Rough figures, taken from calculations and perturbed at random

According to approximate HSE06, the nearest-neighbour configuration of an empty O lattice site and Y on the Hf sublattice in monoclinic HfO2 [P21/c] has a neutral complex dissociation energy of 4.8 eV.

At the approximate HSE level, Si on C's site next to vanadium (V, which isn't a vacancy) on Si's site in 4H-SiC [P63mc] shows an E_bind (positive = bound) for Fermi energy at the valence band edge of 1.71 eV.